Machine-learning estimates, not calculations

When orthorhombic YGe3(010)/cubic TiC(100) is calculated with ML-estimated r2SCAN+rVV10, the separation work is 2.21 J m⁻².
We ran ML-estimated r2SCAN+rVV10 on hexagonal Sc5Ge3(10-10)/hexagonal YB2(11-20) and found that its separation work is 2.73 J m⁻².